lanthanum ultraphosphate [#1]
functional: ML-PBE0
heat of formation: -2.47 eV/atom

C₈H₁₀O₈P₂U [#14]
functional: ML-r2SCAN+rVV10
heat of formation: -1.03 eV/atom

YLiSiO₄ [#62]
functional: ML-r²SCAN
heat of formation: -3.26 eV/atom

FeLaF₆ [#148]
functional: ML-r²SCAN
heat of formation: -3.51 eV/atom